Estimated by a model fitted to DFT

Task: estimate the estimated HSE06 result for a lanthanum-on-zirconium substitution neighboring an antimony-on-zirconium substitution (La<sub>Zr</sub>–Sb<sub>Zr</sub>) in m-ZrO<sub>2</sub> (remark: shallow levels aren't counted).
Answer: double donor level (+/2+) above E<sub>v</sub> 0.22 eV

Task: estimate the ML-HSE06 result for C on N's site next to W on Al's site in wurtzite AlN [P63mc] (remark: shallow levels aren't counted).
Answer: donor level (0/+) below E<sub>c</sub> 2.3 eV

Task: estimate the estimated HSE06 result for a silicon-on-arsenic substitution neighboring an yttrium-on-gallium substitution (Si<sub>As</sub>–Y<sub>Ga</sub>) in GaAs.
Answer: pair binding energy (isolated defects minus complex) for Fermi level in the middle of the gap -0.12 eV

Task: estimate the surrogate HSE06 result for diffusion of interstitial platinum in zinc-blende BN [No. 216] (neutral).
Answer: migration barrier 1.46 eV

Q: What does surrogate HSE06 give for a phosphorus-on-oxygen substitution neighboring a tantalum-on-indium substitution (P<sub>O</sub>–Ta<sub>In</sub>) in cubic In<sub>2</sub>O<sub>3</sub>?
A: The pair binding energy (isolated defects minus complex) for neutral defects is 1.7 eV.

Q: What does estimated HSE06 give for a germanium-on-carbon substitution neighboring a ruthenium-on-silicon substitution (Ge<sub>C</sub>–Ru<sub>Si</sub>) in 4H-SiC [No. 186]?
A: The pair binding energy (isolated defects minus complex) for neutral defects is 0.61 eV.

Task: estimate the ML-estimated HSE06 result for Li on Al's site next to Zr on Al's site in α-Al2O3 [R-3c].
Answer: pair binding energy (isolated defects minus complex) for Li<sub>Al</sub><sup>2-</sup> + Zr<sub>Al</sub><sup>0</sup> → (Li<sub>Al</sub>–Zr<sub>Al</sub>)<sup>2-</sup> 0.32 eV

Q: What does estimated HSE06 give for a silicon self-interstitial neighboring a vanadium interstitial in Si?
A: The pair binding energy (isolated defects minus complex) for neutral defects is 2.46 eV.

Task: estimate the ML-estimated r²SCAN result for diffusion of interstitial fluorine in bcc Ta [No. 229].
Answer: migration barrier 0.8 eV

Task: estimate the surrogate HSE06 result for a hafnium-on-cadmium substitution neighboring a tellurium self-interstitial (Hf<sub>Cd</sub>–Te<sub>i</sub>) in CdTe.
Answer: pair binding energy (isolated defects minus complex) for Hf<sub>Cd</sub><sup>2+</sup> + Te<sub>i</sub><sup>0</sup> → (Hf<sub>Cd</sub>–Te<sub>i</sub>)<sup>2+</sup> 0.4 eV

Task: estimate the ML-predicted HSE06 result for a gallium-on-boron substitution neighboring a phosphorus-on-boron substitution (Ga<sub>B</sub>–P<sub>B</sub>) in zinc-blende BAs (remark: shallow levels aren't counted).
Answer: double donor level (+/2+) above E<sub>v</sub> 0.97 eV

Q: What does surrogate HSE06 give for an arsenic-on-selenium substitution neighboring a carbon interstitial (As<sub>Se</sub>–C<sub>i</sub>) in ZnSe?
A: The pair binding energy (isolated defects minus complex) for neutral defects is 1.36 eV.

Task: estimate the surrogate HSE06 result for Si on Ca's site next to W on Ca's site in CaF2 [Fm-3m] (remark: shallow levels aren't counted).
Answer: transition level (3+/4+) above E<sub>v</sub> 4.64 eV

Q: What does estimated HSE06 give for a substitutional antimony impurity neighboring a substitutional yttrium impurity (Sb<sub>Ge</sub>–Y<sub>Ge</sub>) in Ge?
A: The pair binding energy (isolated defects minus complex) for Fermi level at the conduction band minimum is 0.47 eV.

Task: estimate the ML-estimated HSE06 result for a beryllium interstitial neighboring a lithium interstitial (Be<sub>i</sub>–Li<sub>i</sub>) in alpha-quartz SiO<sub>2</sub> (remark: shallow levels aren't counted).
Answer: transition level (-/+) above E<sub>v</sub> 6.81 eV

Q: What does ML-HSE06 give for Be on Ga's site next to S on P's site in zinc-blende GaP [F-43m]?
A: The pair binding energy (isolated defects minus complex) for Fermi level at the conduction band minimum is 0.63 eV.

Q: What does estimated HSE06 give for a carbon-on-nitrogen substitution neighboring a copper-on-gallium substitution (C<sub>N</sub>–Cu<sub>Ga</sub>) in GaN (remark: shallow levels aren't counted)?
A: The double acceptor level (2-/-) below E<sub>c</sub> is 1.43 eV.

Q: What does surrogate r²SCAN give for S migration by the vacancy mechanism in Y2O3 [Ia-3] (bixbyite, on O's site, paired with a vacancy of O, charge +2)?
A: The migration barrier is 1.92 eV.

Q: What does ML-HSE06 give for a chlorine-on-antimony substitution neighboring a strontium-on-gallium substitution (Cl<sub>Sb</sub>–Sr<sub>Ga</sub>) in GaSb?
A: The pair binding energy (isolated defects minus complex) for Cl<sub>Sb</sub><sup>+</sup> + Sr<sub>Ga</sub><sup>-</sup> → (Cl<sub>Sb</sub>–Sr<sub>Ga</sub>)<sup>0</sup> is 1.13 eV.

Q: What does ML-predicted HSE06 give for Mo on Hf's site next to S on O's site in monoclinic HfO2 [P21/c]?
A: The pair binding energy (isolated defects minus complex) for neutral defects is 0.58 eV.

Task: estimate the ML-estimated HSE06 result for a lithium-on-indium substitution neighboring a scandium-on-gallium substitution (Li<sub>In</sub>–Sc<sub>Ga</sub>) in InGaZnO<sub>4</sub> [No. 10] (an ordered alloy) (remark: shallow levels aren't counted).
Answer: acceptor level (-/0) above E<sub>v</sub> 0.76 eV

Task: estimate the estimated HSE06 result for an indium-on-hafnium substitution neighboring an oxygen vacancy (In<sub>Hf</sub>–V<sub>O</sub>) in ordered Hf<sub>0.5</sub>Zr<sub>0.5</sub>O<sub>2</sub> [No. 7] (an ordered alloy).
Answer: pair binding energy (isolated defects minus complex) for In<sub>Hf</sub><sup>-</sup> + V<sub>O</sub><sup>-</sup> → (In<sub>Hf</sub>–V<sub>O</sub>)<sup>2-</sup> 0.92 eV

Task: estimate the ML-estimated r²SCAN result for vacancy-mediated lutetium diffusion on the aluminum sublattice in Al.
Answer: migration barrier 1.69 eV

Task: estimate the ML-predicted HSE06 result for N on O's site next to Sr on Si's site in HfSiO4 [I41/amd].
Answer: pair binding energy (isolated defects minus complex) for N<sub>O</sub><sup>2+</sup> + Sr<sub>Si</sub><sup>0</sup> → (N<sub>O</sub>–Sr<sub>Si</sub>)<sup>2+</sup> 3.86 eV

Task: estimate the ML-predicted HSE06 result for a boron-on-gallium substitution neighboring an iron interstitial (B<sub>Ga</sub>–Fe<sub>i</sub>) in beta-Ga<sub>2</sub>O<sub>3</sub>.
Answer: pair binding energy (isolated defects minus complex) for Fermi level in the middle of the gap 0.76 eV

Task: estimate the estimated HSE06 result for a lithium-on-silicon substitution neighboring a strontium-on-silicon substitution (Li<sub>Si</sub>–Sr<sub>Si</sub>) in sinoite (Si<sub>2</sub>N<sub>2</sub>O) (remark: shallow levels aren't counted).
Answer: acceptor level (-/0) below E<sub>c</sub> 5.01 eV

Task: estimate the ML-HSE06 result for diffusion of interstitial vanadium in rhombohedral YOF [No. 166] (+1 charge state).
Answer: migration barrier 1.57 eV

Task: estimate the estimated HSE06 result for a substitutional gallium impurity neighboring a substitutional phosphorus impurity (Ga<sub>C</sub>–P<sub>C</sub>) in cubic diamond (C).
Answer: pair binding energy (isolated defects minus complex) for Ga<sub>C</sub><sup>-</sup> + P<sub>C</sub><sup>+</sup> → (Ga<sub>C</sub>–P<sub>C</sub>)<sup>0</sup> -0.34 eV

Task: estimate the ML-estimated r²SCAN result for diffusion of interstitial tantalum in hexagonal La<sub>2</sub>O<sub>3</sub> [No. 164] (+5 charge state).
Answer: migration barrier 1.94 eV

Task: estimate the estimated HSE06 result for diffusion of interstitial hafnium in bixbyite Sc<sub>2</sub>O<sub>3</sub> [No. 206] (+2 charge state).
Answer: migration barrier 2.34 eV

Task: estimate the ML-estimated HSE06 result for S on O's site next to Se on O's site in wurtzite ZnO [P63mc] (remark: shallow levels aren't counted).
Answer: donor level (0/+) above E<sub>v</sub> 0.59 eV

Task: estimate the ML-predicted HSE06 result for diffusion of interstitial tungsten in ZnTe (+1 charge state).
Answer: migration barrier 1.18 eV